Surrogate-model predictions

Compound & Symmetry & System & Method & Remark & Result \\
\hline
silicon & - & nearest-neighbor pair of interstitial Li and Bi at a Si site & ML-HSE06 & - & Fermi-level-dependent binding energy at the valence band's top -0.36 eV \\
α-SnO & P4/nmm & nearest-neighbour pair of one N atom in an interstitial position and a single S atom replacing O & ML-HSE06 & shallow levels aren't counted & transition level above valence band (+1/-1) 0.37 eV \\